Rough figures, taken from calculations and perturbed at random.

Checked the approximate HSE06 hybrid DFT binding energy (positive if they attract) (Fermi level at the valence band's top) for a pair made of the O self-interstitial and an As-for-Si substitution (O$_\text{i}$–As$_\text{Si}$) in low quartz (silicon(IV) oxide) and got about -1.41 eV.
With exchange and correlation described by approximate HSE06 hybrid DFT, the migration barrier (within the (1 0 0) plane) for Li$_\text{i}$ migration in zirconium oxide (ZrO$_{2}$) (P2$_{1}$/c, monoclinic, 1+ charge state) is 1.17 eV.
For a pair made of substitutional S and substitutional Ge (S$_\text{Si}$–Ge$_\text{Si}$) in diamond cubic elemental silicon, the approximate r2SCAN meta-GGA lowest energy found relative to the nearest pair (charge +2, 4.52 Å apart) is 0.23 eV.
The approximate r2SCAN meta-GGA functional places the migration barrier (along [0 0 1]) for La$_\text{i}$ migration in disilicon dinitride oxide (Si$_{2}$N$_{2}$O) (Cmc2$_{1}$, orthorhombic, 3+ charge state) at 2.0 eV.
The entry for P-3m1 PdTe2(0001) on R-3m CuInO2(11-20) (remark: this method failed a lab check: a barrier's change between two metals on one substrate) records the approximate r2SCAN+rVV10 with HSE06 band edges hole barrier as 1.07 eV.
Within the approximate HSE06+SOC approximation, the hole barrier from the first layer into the second for a GaSb/Cd$_{0.0625}$Mg$_{0.9375}$S$_{0.5}$Te$_{0.5}$ heterostructure (substrate: GaSb(110)) takes the value 1.6 eV.
Applied to a Zn$_{0.25}$Cd$_{0.75}$S$_{0.5}$Se$_{0.5}$/Hg$_{0.125}$Mg$_{0.875}$S$_{0.3125}$Se$_{0.6875}$ heterostructure (substrate: InP(001)), approximate HSE06+SOC gives the hole barrier from the first layer into the second as 0.50 eV.
With the approximate r2SCAN+rVV10 with HSE06 band edges functional, the valence offset (film less substrate) for orthorhombic Sr$_{2}$Si(100) on hexagonal CaIn$_{2}$P$_{2}$(0001) works out to about -0.4 eV.
Question: For WS2 on WSe2, what is the electron barrier from the lower sheet into the upper in approximate r2SCAN+rVV10 with HSE06 band edges? Answer: 0.0 eV.
When Pm-3m RuAl(110) on Pmn21 Cu3PSe4(010) (remark: this method failed a lab check: a barrier's change between two metals on one substrate) is treated with approximate r2SCAN+rVV10 with HSE06 band edges, the electron barrier is about 0.35 eV.
In the approximate PBE0 description of a pair made of a S-for-O substitution and an Al-for-Ga substitution (S$_\text{O}$–Al$_\text{Ga}$) in monoclinic gallia, the binding energy (positive if they attract) (Al_Ga(0) + S_O(+2) → Al_Ga–S_O(+2)) is -0.16 eV.
Checked the approximate r2SCAN meta-GGA energy relative to the main interface site (in place of Ge, in the second atomic layer of Si0.75Ge0.25) for S incorporated on Ge or Si sites at the boundary between the Si$_{0.75}$Ge$_{0.25}$ layer and the underlying Si(001) (1.69×10¹⁴ atoms/cm²) (remark: the alloy is an ordered stand-in) and got about -0.03 eV.
Q: What is the approximate r2SCAN meta-GGA lowest energy found relative to the nearest pair (charge -4, 4.63 Å apart) for a pair made of a Ca-for-Zr substitution and a C-for-O substitution (Ca$_\text{Zr}$–C$_\text{O}$) in baddeleyite (zirconium oxide)? A: about -0.53 eV.
Checked the approximate HSE06 hybrid DFT transition level above valence band (+2/+1) for a pair made of a Zr-for-Al substitution and a B-for-Al substitution (Zr$_\text{Al}$–B$_\text{Al}$) in wurtzite aluminium nitride and got about 0.2 eV.
For a system consisting of a pair made of the O vacancy and a Si-for-Al substitution (V$_\text{O}$–Si$_\text{Al}$) in rhombohedral perovskite lanthanum aluminum oxide, the approximate HSE06 hybrid DFT binding energy (positive if they attract) (Si_Al(+1) + v_O(+2) → Si_Al–v_O(+3)) is about 0.10 eV.
